Neural-network predictions for materials that may not exist (not first-principles results):

[ML-r2SCAN meta-GGA] TiS in P-6m2, hexagonal: reflectance (550 nm) = 50.6 %
[ML-r2SCAN meta-GGA] Ca3RuGe3Si2 in P-62m: reflectance (550 nm) = 48.3 %
[ML-r²SCAN+rVV10] Ba3Mg2Ge2Sb4 in P-3m1: reflectance (550 nm) = 39.7 %
[ML-r²SCAN+rVV10] InSbPt2Se4 in P-421m, tetragonal: reflectance (550 nm) = 41.8 %
[ML-r2SCAN meta-GGA] Sr3Pd4Si4 in Immm, orthorhombic: reflectance (550 nm) = 57.7 %
[ML-r2SCAN meta-GGA] Pd2Si3 in P63/mmc: reflectance (550 nm) = 46.6 %
[ML-r2SCAN meta-GGA] Gd3Ir2In4 in P-6: reflectance (550 nm) = 51.1 %
[ML-r2SCAN meta-GGA] La4In8Ir5Rh5 in Fmmm, orthorhombic: reflectance (550 nm) = 52.7 %
[ML-r2SCAN meta-GGA] Ca40Ir6Rh9Au10 in R3m, rhombohedral: reflectance (550 nm) = 54.0 %
[ML-r2SCAN meta-GGA] Rh3Te4 in Cmmm: reflectance (550 nm) = 52.5 %
[ML-r2SCAN meta-GGA] Ni3AsS in Pmc21: reflectance (550 nm) = 53.6 %
[ML-r2SCAN meta-GGA] Ac2Ir3Sn4Co in P-4m2, tetragonal: reflectance (550 nm) = 48.0 %
[ML-r2SCAN meta-GGA] La6In2C in Fm-3m, cubic: reflectance (550 nm) = 53.7 %
[ML-r2SCAN meta-GGA] Ba2Zn7Sn in P-4m2, tetragonal: reflectance (550 nm) = 59.7 %
[ML-r2SCAN meta-GGA] Ca4LaCu3Ni8Pd8 in I4/mmm, tetragonal: reflectance (550 nm) = 54.8 %
[ML-r2SCAN meta-GGA] Ba3Ca6Mg2Ga9Pt16 in Cm, monoclinic: reflectance (550 nm) = 53.4 %